Surrogate-model predictions

HfO2 (Pca21), complex of bromine on the oxygen site and a F_O substitution by ML-estimated HSE06 => binding energy of the +4 complex -0.38 eV